Estimates, from a fitted model

# ML-estimated Debye temperature θ_D [K]; ML-estimated volume modulus [GPa]
Ni3Na2Ge: 310 75
Fe4Al2CdP: 441 150
Bi2Cu2TmSe2O4: 231 66
CuTiMgBa2P4: 337 58
ErMn2Ni2: 279 95
sodium tetratitanate (Na2Ti4O9): 570 115
Mg2GaAgS4 (I-42m): 298 64
CeTe1.755Se0.195: 203 60
GaS3: 254 23.3
NbPbSe2 (P-6m2): 164 62
LuTa6Ge6 (P6/mmm): 378 179
La2Dy9Co6Ni4: 190 67
Pd6Ni5Fe (Immm, #71): 328 182
Sb3O: 214 48.4
Cu2YSi2: 451 114
Ru4Mg3CaO12: 549 200
Sr0.85As12CoIr3: 327 133
SnBTe3 (R-3): 166 29.3
Lu2TaSiSn2As5: 242 77
Zr0.5H0.5N0.935 (Fm-3m, #225): 512 143
CuLaPO: 346 107
IrSnFe2: 276 178
AlCo0.38As2.62: 380 85
NaYb(MoO4)2: 370 88